Estimates, from a fitted model

# ML-estimated band gap [eV]; ML-estimated static relative permittivity; ML-estimated melting point [kelvins]; ML-estimated bulk modulus [gigapascals]; ML-estimated volume per atom [Å^3]
Na₀.₂₂₄Rb₀.₀₉₆Ga₂Se₃ | 2.4 10.1 1200 34.2 26
AlP₀.₈₂Bi₀.₁₈ | 1.5 11.4 1700 82 22
Cs₁.₅Rb₀.₅NbCuSe₄ | 2.1 7.8 1100 18.1 33
Y₄Al₀.₆SbGa₀.₄S₉ | 2.1 17.6 1500 65 22
Rb₀.₁₆Cs₃.₈₄HgSe₄HO₀.₅ | 1.8 8.8 740 15.2 35
GeSe₀.₉₅S₀.₀₅ | 1.2 22.2 850 36.1 23
SrCd₀.₃Cl₁.₇ | 4.7 9.1 980 32.4 28
Al0.53Ga0.47N (P63mc) | 4.6 9.2 2400 206 10.9
LiK₃SiSe₄ | 3.0 7.7 980 19.2 29
Se₀.₇₈Te₀.₂₂ | 1.4 15.9 570 17.4 28
Yb₃AgGeS₇ | 2.1 14.3 1500 68 21
NaIn(BrO3)4 | 4.8 8.3 610 24.1 15.5
CuLuSO (P4/nmm) | 2.8 18.0 1800 107 14.9
NaYb(AsSe₃)₂ | 1.1 15.4 880 31.1 25
Rb₂MnCuS₄ | 1.2 8.5 980 26.0 26
RbAs₃Se₂O₁₂ | 4.2 10.1 900 39.5 14.6
O₃PrSc₀.₈Yb₀.₂ | 3.8 25.9 2400 167 13.3
Sr2GaSbO6 | 4.0 17.1 2000 172 12.1
Na₂BaTe₄Ge | 1.4 12.0 1100 21.4 34
Ca4EuFe3O10 | 2.2 20.2 1800 133 12.5
Hg₇.₂Cd₀.₃As₄Cl₆ | 1.8 17.7 620 29.7 26
LiCrSe₂ | 0.9 16.7 1300 52 18.2
KMg₂BBr₂O₃ | 6.7 4.54 1200 28.9 22
Ba₇Al₂Ge₃Te₄S₁₂ | 2.3 10.6 1400 37.8 28
KBi₅Se₈ | 0.53 69 1000 36.6 29
PrBiTeSO | 0.41 59 1400 55 25
CaBeCuWO₆ | 2.4 16.4 1700 136 10.6
Bi3AsO7 (P-1) | 3.0 29.2 1200 71 15.1
Ca₂GeSe₂O₂ (P2₁/m) | 3.0 10.6 1400 55 20
TaTl2Te3 | 0.43 40.8 980 26.6 31
K₂PtSe₁₀ | 1.5 11.9 750 19.9 28
Tl4SnBr6 | 2.6 33.0 600 18.3 33